Estimated by a model fitted to DFT

P4132 Mo3Al2C(100) on Pm-3n V3Si(100) was studied in estimated r²SCAN+rVV10, where its work of separation equals 5.36 J/m². Within estimated r²SCAN+rVV10, K2PtCl4(111) grown on ZnSiAs2(110) is found to have a work of separation of 0.31 J/m². Within estimated r²SCAN+rVV10, Ta5B6(010) grown on Li3PO4(100) (remark: this method failed a lab check: work of separation) is found to have a work of separation of 0.77 J/m². Rh(110) grown on CuAlS2(110) was studied in estimated r²SCAN+rVV10 (remark: this method failed a lab check: work of separation), where its work of separation equals 2.35 J/m². VB(001) grown on WSe2(0001) was studied in estimated r²SCAN+rVV10 (remark: this method failed a lab check: work of separation), where its work of separation equals 0.97 J/m². fcc Co(100) grown on Nb5Se4(110) was studied in estimated r²SCAN+rVV10, where its work of separation equals 2.19 J/m². CaTi2O4(001) grown on RbCl(100) was studied in estimated r²SCAN+rVV10 (remark: this method failed a lab check: work of separation), where its work of separation equals 0.83 J/m². Within estimated r²SCAN+rVV10, Ni2Si(100) grown on Os(0001) is found to have a work of separation of 4.43 J/m². Within estimated r²SCAN+rVV10, NdMg2(110) grown on Ta2Se3(10-1) is found to have a work of separation of 1.51 J/m². Sn(100) grown on ScTaO4(010) was studied in estimated r²SCAN+rVV10 (remark: this method failed a lab check: work of separation), where its work of separation equals 0.44 J/m². Within estimated r²SCAN+rVV10, Pt(100) grown on ZrW2(111) is found to have a work of separation of 6.67 J/m². Ni2B(211) grown on Ni3Sn4(100) was studied in estimated r²SCAN+rVV10, where its work of separation equals 3.13 J/m². Within estimated r²SCAN+rVV10, NdSF(001) grown on AlAs(110) is found to have a work of separation of 0.81 J/m². Within estimated r²SCAN+rVV10, LaRh(010) grown on Co2B(101) is found to have a work of separation of 3.08 J/m². Within estimated r²SCAN+rVV10, WC(10-10) grown on cubic ZnS(110) (remark: this method failed a lab check: work of separation) is found to have a work of separation of 0.9 J/m². LiGa(111) grown on NaCl(100) was studied in estimated r²SCAN+rVV10 (remark: this method failed a lab check: work of separation), where its work of separation equals 0.4 J/m².